A fitted model's guesses for real and hypothetical materials (not simulated directly):

Calculations on Rb2NiZr3O2F12 [Imm2] with ML-PBEsol+U yield a static dielectric constant of 10.8. With ML-r2SCANh, we obtain for K2ThRe2N6 [C2/m] a static dielectric constant of 10.9. With ML-r2SCAN, we obtain for MgIn2O4 [Pnma] a static dielectric constant of 21.6. With ML-r2SCAN, we obtain for cesium chromate [Pnma] a static dielectric constant of 7.1. With ML-r2SCAN, we obtain for lanthanum phosphate [I4_1/a] a static dielectric constant of 13.1. Calculations on Ag12PbHg6Ge5S24 [P1] with ML-r2SCAN yield a static dielectric constant of 15.0. Calculations on LuWO4 [P2/c] with ML-r2SCAN+U and HSE06 yield a static dielectric constant of 17.9. Calculations on HgIn14Se14 [R3] with ML-r2SCAN+rVV10 yield a static dielectric constant of 11.6. With ML-r2SCAN, with HSE06's ε∞, we obtain for Ga7PO16 [P1] a static dielectric constant of 11.1. Calculations on TaOBr2 [C2] with ML-r2SCAN and r2SCAN+rVV10 yield a static dielectric constant of 13.1. Calculations on iron(II) niobate [P4_2/mnm] with ML-r2SCAN+U and HSE06 yield a static dielectric constant of 51.1. Calculations on SrPd4O8 [R-3m] with ML-r2SCAN+U, with HSE06's ε∞ yield a static dielectric constant of 10.1. Calculations on Ca2TiSe4 [P2_1] with ML-r2SCAN yield a static dielectric constant of 15.2. Calculations on Cs4NiSn3O8 [P6_3/mmc] with ML-r2SCAN yield a static dielectric constant of 10.7. With ML-r2SCAN+U, with HSE06's ε∞, we obtain for BaCaFe2O5 [P4/mmm] a static dielectric constant of 22.2. With ML-HSE06+D3, we obtain for copper gallium sulfide [I-42d] a static dielectric constant of 8.8.